Estimates, from a fitted model

# ML-estimated fundamental band gap [eV]; ML-estimated Young's modulus [GPa]; ML-estimated thermal conductivity [W/(m K)]; ML-estimated average volume per atom [Å³]
BaMgSSe: 3.4, 67, 1.6, 27
CsZn2BCl2O3: 6.3, 34, 2.0, 22
La2GeBr2: 0.52, 41, 1.3, 33
Cl6GdRb3: 5.7, 21, 1.0, 34
tetragonal AlCuSe1.26S0.74 (I-42d, No. 122): 2.9, 80, 2.4, 20
CsCu2B3O7: 2.7, 63, 3.5, 13.4
Tl0.5Ge0.3Si0.7Sr1.75Se4: 2.4, 48, 0.49, 27
KCo2Cl5: 3.4, 23, 1.3, 24
Cs3Bi1.78Sb0.22Br9: 2.5, 18, 0.23, 38
AgH0.9F0.1: 2.4, 47, 9, 12.0
Ba2HoTaO6: 4.5, 220, 3.2, 15.0
CdS0.93Te0.07: 2.2, 47, 5.3, 26
monoclinic Ge3Bi2.82Fe0.18O10.5 (C2/m, No. 12): 3.2, 90, 1.9, 14.6
Sr8Zr5I3N11: 2.3, 120, 2.2, 19.3
Cs2ZnH4: 4.9, 20, 1.1, 22
Ca0.95Na0.05Mg2AlN3: 3.6, 180, 4.6, 12.5